Surrogate-model predictions

Compound  Symmetry  System  Method  Result
α-quartz GeO$_2$  P3$_1$21  vanadium diffusing interstitially, q=+1  surrogate DFT (r2SCAN)  migration barrier 1.11 eV
tetragonal ZrO2  -  mobile interstitial Au in charge state +3  ML-predicted r2SCAN  rate-limiting migration barrier 2.19 eV
AlN  P63mc  Sr migration by the interstitial mechanism, wurtzite, charge +2  ML-estimated HSE06  kinetic barrier to long-range diffusion 1.12 eV
Ga2O3  C2/m  diffusing C interstitials in the +2 charge state, β-phase  ML-estimated r2SCAN  hopping barrier for long-range diffusion 1.32 eV
Ag  -  La substituting Ag and migrating via a Ag vacancy, fcc  ML-estimated r2SCAN  long-range migration barrier 0.98 eV
zinc-blende GaP  -  N_int in charge state +2  surrogate HSE06  hopping barrier for long-range diffusion 1.65 eV
MgO  Fm-3m  interstitial Au, q = +3, rock-salt  ML-estimated r2SCAN  diffusion barrier 1.57 eV
ZnTe  F-43m  Zn-site Sn with an adjacent Zn vacancy in charge state 0, zinc-blende  surrogate r2SCAN  migration enthalpy 1.5 eV